{"formula": "FeSi2P4", "sg": "Cm", "case": "neutral P vacancy, P-rich", "xc": "ML-DFT-r2SCAN", "defect formation energy [eV]": 2.86}
{"formula": "Mg6ZrO8", "sg": "Fm-3m", "case": "Cl_O, under the most favorable growth conditions for the defect", "xc": "ML-r²SCAN with HSE06 band edges", "remark": "further charges may be stable", "formation energy with Fermi level in mid gap [eV]": 0.44}
{"formula": "AlN(0001)–VPt3 interface", "xc": "ML-r²SCAN with HSE06 band edges", "remark": "this method failed a lab check", "electron barrier [eV]": 3.37}
{"formula": "BaTiGeO5", "sg": "C2/c", "case": "(100) face", "xc": "ML-DFT-r2SCAN", "ionization potential [eV]": 6.23}
{"formula": "CeSbS3", "sg": "P4_2/n", "xc": "ML-r²SCAN+rVV10", "mean electron mass [electron masses]": 3.0}
{"formula": "Co(10-10) [P6_3/mmc]/Bi2O2Te(112) [I4/mmm] stack", "xc": "ML-r²SCAN+rVV10 with HSE06 band edges", "remark": "this method failed a lab check", "electron barrier [eV]": -0.45}
{"formula": "Si3Zn3In8", "sg": "Immm", "case": "(123) face", "xc": "ML-DFT-r2SCAN", "work function [eV]": 4.09}
{"formula": "amorphous Si74B19Sr7 oxide", "xc": "ML-DFT-r2SCAN", "remark": "a learned potential made the glass", "static dielectric constant": 4.48}
{"formula": "Pmc21 ScAlN2(110) [wurtzite (10-10)] on P4/mbm Mo3B2(100), fit 2", "xc": "ML-r²SCAN+rVV10", "remark": "this method failed a lab check", "work of separation [J/m²]": 3.24}
{"formula": "zirconium (Zr)", "sg": "P6_3/mmc", "case": "dilute Pt impurity", "xc": "ML-DFT-r2SCAN", "heat of solution from its element [eV]": -1.28}
{"formula": "amorphous Zr31.5Si4.2Hf2.7O31.4N30.2", "xc": "ML-DFT-r2SCAN", "remark": "a learned potential made the glass", "static dielectric constant": 26.9}
{"formula": "amorphous Se-Te-As (11 at.% Te and 8 at.% As, balance Se)", "xc": "ML-r²SCAN+D3", "remark": "a learned potential made the glass", "formation energy [eV/atom]": 0.07}
{"formula": "copper peroxide (CuO2)", "sg": "Cm", "xc": "ML-DFT-r2SCAN", "bulk modulus [GPa]": 109}
{"formula": "β-(AlxGa1−x)2O3 (x = 0.125)/β-Al0.75In0.5Ga0.75O3, strained to β-In0.25Ga1.75O3 (010)", "xc": "an ML model of a dielectric-dependent hybrid + SOC", "remark": "this method failed a lab check", "hole barrier from the first layer into the second [eV]": 0.03}
{"formula": "P21/c Ag2SiS3(001) on P63/mmc MgMoN2(10-10), fit 2", "xc": "ML-r²SCAN+rVV10 with HSE06 band edges", "valence offset (film less substrate) [eV]": -2.16}
{"formula": "Mg2Bi2Se4S", "sg": "R3", "xc": "ML-DFT-r2SCAN", "electronic permittivity by r2SCAN": 9.9}